Within ML-r2SCAN meta-GGA, intermetallic YCu<sub>4</sub>Au<sub>8</sub> (space group No. 139) is found to have a width of the hyperbolic region of 0.000 eV.
C<sub>2</sub>SiTi<sub>4</sub>Zn (space group No. 187) was studied in ML-r2SCAN meta-GGA, where its interband ε<sub>2</sub> at 0.75 eV equals 42.5.
Within ML-r2SCAN+rVV10, BaWO<sub>4</sub> (001)/BaZrO<sub>3</sub> (100) is found to have a shortest interatomic distance across the interface of 2.23 angstrom.
Within ML-HSE06 + spin-orbit coupling, the Si<sub>0.8125</sub>Ge<sub>0.1875</sub>/Si<sub>0.9375</sub>Ge<sub>0.0625</sub> heterojunction, coherently strained to (110)-oriented Si is found to have a predicted bandgap of Si<sub>0.9375</sub>Ge<sub>0.0625</sub> of 1.06 eV.